A fitted model's guesses for materials that may not exist (not calculations)

LaGaO3/SrHf0.25Ge0.75O3 on CaTiO3(001) | an ML model of a dielectric-dependent hybrid with spin–orbit coupling (remark: this method failed a lab check) | hole barrier from the first layer into the second: 0.1 eV
interface of BiAl0.5Sc0.5O3 with SrSnO3 grown on CaZr0.5Ge0.5O3(001) | an ML model of a dielectric-dependent hybrid with spin–orbit coupling (remark: this method failed a lab check) | hole barrier from the first layer into the second: 1.6 eV
interface of PbHfₓSn₁₋ₓO₃ (x = 0.25) with Ba₀.₅Sr₀.₅Zr₀.₇₅Sn₀.₂₅O₃ (substrate: Ba₀.₅Sr₀.₅Zr₀.₇₅Sn₀.₂₅O₃(001)) | an ML model of a dielectric-dependent hybrid with spin–orbit coupling (remark: this method failed a lab check) | hole barrier from the first layer into the second: 0.9 eV
interface of SrSnₓGe₁₋ₓO₃ (x = 0.5) with BaₓSr₁₋ₓZrO₃ (x = 0.5) (substrate: KTaO₃(001)) | an ML model of a dielectric-dependent hybrid with spin–orbit coupling (remark: this method failed a lab check) | hole barrier from the first layer into the second: 0.1 eV
interface of KTaₓNb₁₋ₓO₃ (x = 0.5) with LaAlₓY₁₋ₓO₃ (x = 0.5) (substrate: LaSc₀.₂₅In₀.₇₅O₃(001)) | an ML model of a dielectric-dependent hybrid with spin–orbit coupling (remark: this method failed a lab check) | hole barrier from the first layer into the second: 0.2 eV
interface of CaSnO₃ with Sr₀.₅Pb₀.₅Sn₀.₇₅Ge₀.₂₅O₃ (substrate: LaScO₃(001)) | an ML model of a dielectric-dependent hybrid with spin–orbit coupling (remark: this method failed a lab check) | hole barrier from the first layer into the second: -1.2 eV
β-In0.25Ga1.75O3/β-Al1.25In0.25Ga0.5O3 on β-Al0.5Ga1.5O3(001) | an ML model of a dielectric-dependent hybrid with spin–orbit coupling (remark: this method failed a lab check) | hole barrier from the first layer into the second: 0.2 eV
interface of Sr₀.₅Pb₀.₅Hf₀.₂₅Ti₀.₇₅O₃ with KNbₓSb₁₋ₓO₃ (x = 0.75) (substrate: PrScO₃(001)) | an ML model of a dielectric-dependent hybrid with spin–orbit coupling (remark: this method failed a lab check) | hole barrier from the first layer into the second: 0.9 eV
interface of β-Al₀.₅In₀.₂₅Ga₁.₂₅O₃ with β-Al₁.₂₅In₀.₂₅Ga₀.₅O₃ (substrate: β-Al₀.₇₅In₀.₂₅GaO₃(001)) | an ML model of a dielectric-dependent hybrid with spin–orbit coupling (remark: this method failed a lab check) | hole barrier from the first layer into the second: 0.3 eV
β-Al0.25Ga1.75O3/β-Al1.25In0.25Ga0.5O3 on β-Al0.5Ga1.5O3(−201) | an ML model of a dielectric-dependent hybrid with spin–orbit coupling (remark: this method failed a lab check) | hole barrier from the first layer into the second: 0.1 eV
interface of LaAlₓSc₁₋ₓO₃ (x = 0.25) with MoYS₃ (substrate: BaSn₀.₅Ti₀.₅O₃(001)) | an ML model of a dielectric-dependent hybrid with spin–orbit coupling (remark: this method failed a lab check) | hole barrier from the first layer into the second: -0.1 eV
interface of β-(AlₓGa₁₋ₓ)₂O₃ (x = 0.375) with β-AlGaO₃ (substrate: β-Al₁.₅In₀.₅O₃(2̄01)) | an ML model of a dielectric-dependent hybrid with spin–orbit coupling (remark: this method failed a lab check) | hole barrier from the first layer into the second: 0.1 eV
interface of PbHfₓSn₁₋ₓO₃ (x = 0.25) with SrZrₓSn₁₋ₓO₃ (x = 0.75) (substrate: BiInO₃(001)) | an ML model of a dielectric-dependent hybrid with spin–orbit coupling (remark: this method failed a lab check) | hole barrier from the first layer into the second: 1.0 eV
PbZr0.25Ti0.75O3/PbTiO3 on PbHfO3(001) | an ML model of a dielectric-dependent hybrid with spin–orbit coupling (remark: this method failed a lab check) | hole barrier from the first layer into the second: -0.1 eV
interface of CaSnₓTi₁₋ₓO₃ (x = 0.25) with KNbO₃ (substrate: PbHf₀.₂₅Ti₀.₇₅O₃(001)) | an ML model of a dielectric-dependent hybrid with spin–orbit coupling (remark: this method failed a lab check) | hole barrier from the first layer into the second: -0.2 eV
KNbO3/BiInO3 on Sr0.5Pb0.5SnO3(001) | an ML model of a dielectric-dependent hybrid with spin–orbit coupling (remark: this method failed a lab check) | hole barrier from the first layer into the second: -0.5 eV